Surrogate-model predictions for materials that may not exist

Compound, Space group, System, Functional, Ionisation energy [eV]
LuSnS3 (lutetium tin sulfide), R-3, (0001) slab, ML-r2SCAN+rVV10, 5.87
Lu2O3 (lutetium oxide), Ia-3, "(111) slab, from the bulk band edges", ML-r²SCAN, 6.19